{"formula": "Na2(CH4)(NH2)", "sg": "R-3, #148", "xc": "ML-r²SCAN", "second-order elastic constant C11 [GPa]": 35}
{"formula": "HgNbS3", "sg": "P2_1/m, #11", "xc": "ML-r²SCAN+rVV10", "second-order elastic constant C11 [GPa]": 81}
{"formula": "SmScO3", "sg": "Imma, #74", "xc": "ML-r²SCAN", "second-order elastic constant C11 [GPa]": 295}
{"formula": "MnTaVO6", "sg": "P-31c", "xc": "ML-r²SCAN+U", "second-order elastic constant C11 [GPa]": 304}